ML-r2SCAN+rVV10 with HSE06 band edges predicts that a native thallium interstitial ($\mathrm{Tl_{i}}$) in hexagonal TlS (thallium sulfide) (P6$_{3}$mc, hexagonal) (remark: further charges may be stable) has a (+/0) donor level above the valence band of 0.76 eV. ML-r2SCAN+rVV10 predicts that bilayer AcAgP2Se6 (remark: this method failed a lab check) has an energy per unit area required to separate the layers of 0.264 J/m2. ML-r²SCAN gives tetragonal Ru$_{2}$Ti$_{9}$BaC$_{6}$O$_{9}$ (P4/mmm, tetragonal) a r2SCAN plasma frequency of 2.83 eV. ML-r2SCAN+rVV10 gives (In$_{2}$O$_{3}$)$_{0.46}$(ZnO)$_{0.277}$(SnO$_{2}$)$_{0.263}$ glass (remark: a learned potential made the glass) a density (d) of 6.67 g/cm³. ML-r2SCAN+rVV10 with HSE06 band edges gives a tetragonal CoSn$_{2}$(101)/cubic CdS(100) stack (remark: this method failed a lab check) a Φ$_{Bn}$ of 0.48 eV. ML-r²SCAN gives amorphous Al35Bi29Si23Ti13 oxide (remark: a learned potential made the glass) a static dielectric constant of 12.8. ML-r2SCAN+rVV10 gives I41/a CaWO4(001) on Ima2 Ba2In2O5(100) (remark: this method failed a lab check) a work per unit area to separate the interface into two free surfaces of 1.20 J/m2. ML-r²SCAN gives BaPd2Rh6HgSi8 (P1) a shear modulus μ of 59 GPa. ML-r²SCAN predicts that Ti2Ga3 on β-Ga2O3(-201) has an interfacial energy of -0.28 J/m2. ML-r2SCAN with HSE06 band edges gives Lu vacancy in BaLu2O4 (P21/m) (remark: further charges may be stable) a (+/0) donor level above the valence band of 0.65 eV. ML-r²SCAN gives tetragonal Mn-Fe-Co-Ni compound Mn$_{5}$FeCo$_{2}$Ni$_{4}$ (P4/mmm, tetragonal) a formation enthalpy of -0.17 eV atom⁻¹. ML-r2SCAN+rVV10 with HSE06 band edges gives a film of trigonal Pr$_{2}$O$_{3}$(0001) on trigonal HfSe$_{2}$(0001) (remark: 4f levels left out) a valence band offset ΔE$_{v}$ (positive if lower in HfSe$_{2}$) of -0.61 eV. ML-r2SCAN with HSE06's shift gives Ge$_{5}$Sb$_{4}$Te$_{35}$S$_{56}$ glass (remark: a learned potential made the glass; this method failed a lab check) a predicted E$_{Tauc}$ of 0.92 eV. ML-r2SCAN+rVV10 gives (TeO$_{2}$)$_{0.5}$(PbO)$_{0.389}$(In$_{2}$O$_{3}$)$_{0.111}$ glass (remark: a learned potential made the glass) a density (d) of 6.70 g/cm³. ML-r²SCAN gives monoclinic Sr-Pt-Zn compound Sr$_{4}$Pt$_{2}$Zn$_{5}$ (P2/m, monoclinic) a ħω_p of 3.81 eV. ML-r²SCAN predicts that the (211) facet of cubic SiSn$_{6}$Sb$_{4}$Te$_{15}$ (I$\bar{4}$3m, cubic) has a valence band maximum below the vacuum level of 4.82 eV. ML-r²SCAN gives monoclinic YHfNbO$_{6}$ (yttrium hafnium niobium oxide) (P2/c, monoclinic) (at 300 K) a lattice thermal conductivity κ$_{l}$ in the absence of isotopic disorder of 5.3 W/(m·K). ML-r2SCAN+rVV10 predicts that monoclinic RbHg$_{2}$I$_{5}$ (rubidium mercury iodide) (P2$_{1}$/m, monoclinic) (remark: without LO-TO splitting) has a highest phonon wavenumber at q = 0 (without LO–TO splitting) of 184 cm^-1. ML-r2SCAN+rVV10 gives triclinic Ge$_{18}$H$_{26}$In$_{4}$N$_{6}$O$_{14}$ (P$\bar{1}$, triclinic) an effective hole mass of 3.6 m_e. ML-r²SCAN predicts that Hf$_{0.91}$Sc$_{0.09}$O$_{0.763}$N$_{0.794}$ glass (remark: a learned potential made the glass) has a static dielectric constant of 25.0. ML-r²SCAN predicts that tetragonal Ga-V-Ru compound GaV$_{2}$Ru$_{3}$ (P4/mmm, tetragonal) has a formation enthalpy of -0.40 eV atom⁻¹. ML-r²SCAN predicts that a neutral zinc vacancy ($\mathrm{V_{Zn}}$) in cubic ZnS (zinc sulfide) (F$\bar{4}$3m, cubic) (Zn-rich) has an E$_{f}$ of 4.70 eV. ML-r²SCAN predicts that the (001) surface of Ca3Si2O7 (Ima2) (from the bulk band edges) has a valence band maximum below the vacuum level of 5.87 eV. ML-GGA-PBEsol predicts that hexagonal La$_{6}$MgSi$_{9}$AsRu$_{4}$ (P$\bar{6}$2m, hexagonal) has a shear modulus μ of 50 GPa. ML-r²SCAN gives TiHf on amorphous HfO2 (remark: a learned potential made the glass; this method failed a lab check) an eWF of 3.55 eV. ML-G0W0 with spin-orbit coupling predicts that orthorhombic Mg$_{3}$WN$_{4}$ (magnesium tungsten nitride) (Pmn2$_{1}$, orthorhombic) has a predicted E$_{gap}$ of 5.40 eV. ML-r²SCAN predicts that monoclinic Ba$_{4}$GdS$_{10}$B$_{3}$ (Cm, monoclinic) (remark: without LO-TO splitting) has a highest phonon wavenumber at q = 0 (without LO–TO splitting) of 948 cm^-1. ML-HSE06 gives cubic Rb$_{2}$SbF$_{6}$ (Fm$\bar{3}$m, cubic) a predicted E$_{gap}$ of 1.44 eV. ML-r2SCAN+rVV10 predicts that the (111) facet of cubic Cs$_{2}$Te (cesium telluride) (Fm$\bar{3}$m, cubic) has a valence band maximum below the vacuum level of 3.04 eV. ML-r²SCAN gives Al and Ga on each other's sites in Al5O6(GaO3) (Cmc21) (charge: 0) a formation energy of a close antisite pair of 0.05 eV. ML-evGW0 gives Li2HgHfO4 (I-42m) a predicted E$_{gap}$ of 3.62 eV. ML-GGA-PBEsol gives the (31$\bar{1}$) facet of monoclinic Cs-Tl-Pb compound Cs$_{2}$Tl$_{2}$Pb (C2/c, monoclinic) a workfunction of 2.33 eV.